# Neural-network predictions (not first-principles results)

[ML-HSE06] orthorhombic RaWNF5 (Pmn21, no. 31) (remark: without LO-TO splitting): ω_max(Γ) = 1115 cm-1
[ML-r2SCAN] (11-1) monoclinic K2Zn3SiAs4 surface (P2/c, no. 13), from the bulk band edges: E_vac − E_VBM = 3.65 eV